Surrogate-model predictions

ML-predicted HSE06 gives Mn on Ga's site next to interstitial Cl in wurtzite GaN in P63mc (remark: shallow levels aren't counted) a transition level below conduction band (+2/+1) of 2.94 eV.
estimated HSE06 gives the H_{i}-Si_{Ce} complex in ceria (CeO2) (remark: shallow levels aren't counted) a transition level below conduction band (+1/0) of 0.38 eV.
ML-HSE06 gives Sn on B's site next to interstitial Be in BN in F-43m (remark: shallow levels aren't counted) a transition level below conduction band (+3/+1) of 3.08 eV.
ML-predicted HSE06 predicts that the Ga_{N}-Ca_{Al} complex in wurtzite AlN in P6_3mc, no. 186 (remark: shallow levels aren't counted) has a transition level below conduction band (-2/-3) of 0.5 eV.
ML-HSE06 predicts that the Cl_{i}-I_{O} complex in MgO in Fm-3m, no. 225 (remark: shallow levels aren't counted) has a transition level below conduction band (+2/+1) of 3.72 eV.
ML-predicted HSE06 gives the Si_{Y}-Cl_{O} complex in cubic Y2O3 in Ia-3, no. 206 (remark: shallow levels aren't counted) a transition level below conduction band (0/-1) of 0.71 eV.
ML-predicted HSE06 predicts that the Si_{N}-S_{N} complex in beta-Si3N4 (remark: shallow levels aren't counted) has a transition level below conduction band (+2/0) of 3.19 eV.
ML-estimated HSE06 predicts that Ta on In's site next to interstitial Li in zinc-blende InP in F-43m (remark: shallow levels aren't counted) has a transition level below conduction band (+2/+1) of 0.57 eV.
ML-predicted HSE06 gives the Cl_{i}-Si_{As} complex in zinc-blende GaAs in F-43m, no. 216 (remark: shallow levels aren't counted) a transition level below conduction band (0/-2) of 0.18 eV.
ML-predicted HSE06 gives the Cu_{i}-Au_{Si} complex in diamond cubic Si in Fd-3m, no. 227 (remark: shallow levels aren't counted) a transition level below conduction band (+1/0) of 0.83 eV.
estimated HSE06 gives the Sc_{In}-Ga_{In} complex in cubic In2O3 (remark: shallow levels aren't counted) a transition level below conduction band (+1/0) of 2.08 eV.
ML-HSE06 predicts that the Fe_{Sc}-F_{O} complex in cubic Sc2O3 (remark: shallow levels aren't counted) has a transition level below conduction band (-1/-2) of 0.42 eV.